formula; symmetry; system; functional; result
Hg7 Mo1 P13; #147; (0001) surface plane; ML-RPBE; E_ads(H) from RPBE 0.25 eV
Al1 Sb2 Sc4 V1; #140; (100) surface plane; ML-RPBE; E_ads(S) from RPBE -3.25 eV
Be1 Mn1 Te2; #122; (102) surface plane; an ML model of the study of adsorption in HSE06 (starting from r2SCAN+rVV10's structures); adsorption energy E_ads of S at the HSE06 level 0.27 eV
TiZr5N4; C2/m; (100) surface; an ML model of the study of adsorption in HSE06 (starting from r2SCAN's structures); adsorption energy E_ads of N at the HSE06 level -3.79 eV
Ca1 O8 Pb1 V4; #62; (101) surface plane; an ML model of the study of adsorption in HSE06+D4 (starting from r2SCAN+rVV10's structures); O adsorption energy (HSE06+D4) -0.90 eV
C2 Re3; #187; (10-11) surface plane; ML-RPBE; E_ads(H) from RPBE -0.84 eV
Pt3 Ti1; #221; (111) surface plane; ML-RPBE; E_ads(N) from RPBE 0.48 eV
Ag2 Al1 Sr2; #12; (10-1) surface plane; ML-RPBE; E_ads(H) from RPBE -0.30 eV
LiMo2(AsO4)3; R-3c; (01-12) surface; ML-r2SCAN; E_ads of H2O (r2SCAN) -1.13 eV
Ba1 Mg2 Sn1; #62; (010) surface plane; ML-RPBE; E_ads(Cl) from RPBE -2.52 eV
ThHf2O6; P-1; (001) surface; an ML model of the study of adsorption in HSE06 (starting from r2SCAN's structures); adsorption energy E_ads of H at the HSE06 level 1.56 eV
C1 Ga4 Sb2 Te1; #121; (102) surface plane; ML-RPBE; RPBE Ead(CH3) 0.41 eV
LaNbO4 (lanthanum niobate); #14; (100) surface plane; an ML model of the study of adsorption in HSE06 (starting from r2SCAN's structures); adsorption energy E_ads of H at the HSE06 level 0.84 eV
Sn2 Ti1; #70; (311) surface plane; ML-RPBE; E_ads(O) from RPBE -1.61 eV
In2 Sn5; #71; (013) surface plane; ML-RPBE; E_ads(N) from RPBE 1.17 eV
Co3 Ir1 S8 Zn2; #215; (100) surface plane; an ML model of the study of adsorption in HSE06 (starting from r2SCAN's structures); adsorption energy E_ads of O at the HSE06 level 1.52 eV
Ca1 Sn2; #164; (01-11) surface plane; ML-RPBE; E_ads(N) from RPBE 0.56 eV
As1 Mn2 Nb10 Sc5 Ta9; #1; (010) surface plane; ML-r2SCAN; r²SCAN adsorption energy of O -3.33 eV
NiAl3 (nickel trialuminide); #221; (111) surface plane; ML-RPBE; E_ads(H) from RPBE 0.03 eV
Pd3 Si2; #164; (01-11) surface plane; an ML model of the study of adsorption in HSE06 (starting from r2SCAN's structures); energy of adsorption of CO from the Heyd–Scuseria–Ernzerhof (HSE06) functional -0.67 eV
B2 Pd1; #59; (100) surface plane; an ML model of the study of adsorption in HSE06 (starting from r2SCAN+rVV10's structures); adsorption energy E_ads of S at the HSE06 level -1.32 eV
TaSi2; P6422; (11-21) surface; ML-r2SCAN; r²SCAN adsorption energy of F -1.86 eV
Ni1 Pd1 V2; #123; (212) surface plane; ML-r2SCAN; r²SCAN adsorption energy of O -2.47 eV
ScAlO3 (scandium aluminate); #62; (210) surface plane; ML-r2SCAN; E_ads of CO (r2SCAN) -0.76 eV
Ga2 La1 Te3; #26; (110) surface plane; ML-r2SCAN; r²SCAN adsorption energy of Cl -1.50 eV
Hf4 Mg2 N8 Nb1 Ti1; #139; (114) surface plane; ML-BEEF-vdW, on RPBE's structures; adsorption energy ΔE_Cl calculated with the BEEF-vdW functional -2.30 eV
GdZnIn; P-62m; (11-21) surface; ML-RPBE; RPBE Ead(CH3) 0.38 eV
Ag1 Ge1 Pt5; #123; (111) surface plane; ML-RPBE; RPBE Ead(OH) 0.57 eV
Co5 Rh10 Zn3; #164; (0001) surface plane; ML-RPBE; E_ads(H) from RPBE -0.30 eV
Fe6GaGe; P-6m2; (10-10) surface; an ML model of the study of adsorption in HSE06 (starting from r2SCAN's structures); adsorption energy E_ads of F at the HSE06 level -0.55 eV
ScMg2Pt3; P4/mmm; (210) surface; ML-RPBE; E_ads(Cl) from RPBE -1.80 eV
Pd8 Y1; #139; (118) surface plane; ML-RPBE; E_ads(H) from RPBE -0.55 eV